Formula  Space group  Case  Method  Remark  Transition level ε(0/-) measured from the VBM [eV]
Cu2ZnGeSe2S2  Pmn21  Au on Ge's site  ML-r²SCAN with HSE06 band edges  further charges may be stable  0.4
AgTa3O8  Ibam  antisite Ag on the Ta sublattice (Ag_Ta)  ML-r²SCAN with HSE06 band edges  further charges may be stable  0.9
Cu2BeSnSe4  I-4  Ga on Sn's site  ML-r²SCAN with HSE06 band edges  further charges may be stable  0.0
TlCoZrS3  P21/m  In atom occupying a Zr lattice site (In_Zr)  ML-r²SCAN with HSE06 band edges  further charges may be stable  0.4
Ca9Sn2O7F9  C2/c  vacancy on the F sublattice (V_F)  ML-DD-RSH-CAM  further charges may be stable  3.2
La2Ag2O2TeSe  P4mm  Y atom occupying a La lattice site (Y_La)  ML-r²SCAN with HSE06 band edges  further charges may be stable  2.2
ScSbTe3  R3m  antisite Te on the Sb sublattice (Te_Sb)  ML-r²SCAN+rVV10 with HSE06 band edges  further charges may be stable  0.3
IrS2  Pnma  P atom occupying a S lattice site (P_S)  ML-r²SCAN with HSE06 band edges  further charges may be stable  0.0
SrHgTeSe  R3m  F on Se's site  ML-r²SCAN+rVV10 with HSE06 band edges  further charges may be stable  0.7
Lu2ZnS4  Fd-3m  Se atom occupying a Lu lattice site (Se_Lu)  ML-DFT-HSE06  further charges may be stable  1.4
Ra2BeH6  P1  Be interstitial (Be_i)  ML-r²SCAN with HSE06 band edges  further charges may be stable  3.6
AgAlSeS  Cc  F atom occupying a S lattice site (F_S)  ML-r²SCAN with HSE06 band edges  further charges may be stable  2.0